Estimates, from a fitted model

ML-estimated band-gap energy [eV]
Cu1.86Ag0.14ZnSnS4 1.49
Ba4Dy4In2O13 4.30
K1.8Rb0.2Nd2Ti3O10 3.38
Hf0.14Ti0.86S2 0.78
La1.88Nd0.12Ga0.33AsS5 2.14
Li3Sm0.8Ce0.2Sb2 0.51
Be9EuNaSb7 0.38
Pnma Ca0.98La0.02SnO3 4.56